crystal, symmetry, system, functional, formation energy E_f [eV]
HfNbMn2, Fm-3m, "neutral Nb vacancy, Nb-rich", ML-PBEsol, 3.21
trigonal Li2ZnHfZrN4, No. 156, "neutral missing nitrogen atom, N-rich", ML-r²SCAN, 3.32
hexagonal HgY2Se4, No. 186, "neutral missing selenium atom, Se-rich", ML-r2SCAN+rVV10, 1.80
tetragonal CaNi2As2, No. 139, "neutral missing arsenic atom, As-rich", ML-r²SCAN, 2.20
Au2Ag5, C2/m, "neutral Ag vacancy, Ag-rich", ML-r²SCAN, 0.73
tetragonal Fr2Ba4HgO2F8, No. 139, "neutral missing francium atom, Fr-rich", ML-r²SCAN, 3.52
tetragonal NaCd4O4, No. 87, "neutral missing oxygen atom, O-rich", ML-r²SCAN, 2.46
orthorhombic YSe3, No. 63, "neutral missing yttrium atom, Y-rich", ML-r2SCAN+rVV10, 7.81